ML estimates for materials that may not exist.

NdFeSi (space group P4/nmm), (102) surface; ML-DFT-PBEsol; work function: 3.45 eV